monoclinic intermetallic Mg2Au4Zn3 (space group C2/m, monoclinic) by ML-r²SCAN → Drude plasma frequency 7.35 eV
LaCoNi2 (space group R3m) by ML-r²SCAN → Drude plasma frequency 3.15 eV
tetragonal intermetallic Y3PdCu2 (space group P4/mmm, tetragonal) by ML-r²SCAN, from the Fermi surface → mean intraband plasma frequency 5.03 eV
hexagonal intermetallic AgAl2 (space group P6/mmm, hexagonal) by ML-r²SCAN, from the Fermi surface → mean intraband plasma frequency 8.80 eV
monoclinic Y6P3Se2Te (space group C2/m, monoclinic) by ML-r²SCAN → Drude plasma frequency 3.85 eV
tetragonal HfV2Ge2 (hafnium vanadium germanide) (space group P4/mbm, tetragonal) by ML-r²SCAN → Drude plasma frequency 1.64 eV
hexagonal Ni3SnGeSb (space group P6/mmm, hexagonal) by ML-r²SCAN → Drude plasma frequency 5.86 eV
tetragonal Ba2BiC2 (barium bismuth carbide) (space group P4/mbm, tetragonal) by ML-r²SCAN+rVV10 → Drude plasma frequency 3.06 eV
cubic CuTi4Se8 (copper titanium selenide) (space group F-43m, cubic) by ML-r²SCAN → Drude plasma frequency 1.82 eV
CaRh2As2 (space group I4/mmm) by ML-r²SCAN → Drude plasma frequency 3.77 eV
La4Mg2Ga6SbSe13 (space group Cmc21) by ML-r²SCAN+rVV10 → Drude plasma frequency 1.44 eV
hexagonal intermetallic Hf4In2Ga3Sn3 (space group P6/mmm, hexagonal) by ML-r²SCAN → Drude plasma frequency 3.99 eV
rhombohedral BiMgFe2O6 (bismuth magnesium iron oxide) (space group R3, rhombohedral) by ML-r²SCAN+U → Drude plasma frequency 1.15 eV
cubic Ir3SbS4 (space group P-43m, cubic) by ML-r²SCAN → Drude plasma frequency 2.00 eV
monoclinic Hf2V3Si4 (hafnium vanadium silicide) (space group P2_1/c, monoclinic) by ML-r²SCAN → Drude plasma frequency 2.75 eV
Sr2Mg4Ga3Sn (space group P-4m2) by ML-r²SCAN → Drude plasma frequency 4.72 eV
cubic Zr7Nb2N9 (zirconium niobium nitride) (space group Fm-3m, cubic) by ML-r²SCAN → Drude plasma frequency 6.46 eV
hexagonal intermetallic CaNi2Cu3 (space group P6/mmm, hexagonal) by ML-r²SCAN → Drude plasma frequency 4.49 eV
AuCr4 (space group I4/m) by ML-r²SCAN → Drude plasma frequency 2.59 eV
rhombohedral intermetallic Ti2V3Cr (space group R-3m, rhombohedral) by ML-r²SCAN → Drude plasma frequency 3.45 eV
tetragonal La2CuRu4P3 (lanthanum copper ruthenium phosphide) (space group P-4m2, tetragonal) by ML-r²SCAN → Drude plasma frequency 2.99 eV
Hf3Pb2C2 (space group C2/m) by ML-r²SCAN+rVV10 → Drude plasma frequency 4.17 eV
rhombohedral intermetallic Ti21Co4Mo8W3 (space group R3m, rhombohedral) by ML-r²SCAN → Drude plasma frequency 1.92 eV
TaTi2Nb2Mo3 (space group P-42m) by ML-r²SCAN → Drude plasma frequency 5.64 eV